Surrogate-model predictions for real and hypothetical materials:

- Fe (Fm-3m), single tin impurity atom: ML-r2SCAN meta-GGA solution enthalpy referenced to the pure solute element 0.82 eV
- Au5Hf7 (C2/m): ML-r2SCAN+rVV10 E_f -0.44 eV atom⁻¹
- TiGe2N4(106) surface (I-42d): ML-r2SCAN meta-GGA E_vac − E_VBM 5.57 eV
- Mn2Co3Ir3 (Pmmm): ML-r2SCAN meta-GGA ωp 4.33 eV